At the ML-r²SCAN + spin-orbit coupling level, triclinic NiF$_{6}$ (P$\bar{1}$, No. 2) shows a conduction spin splitting of 0.0 meV.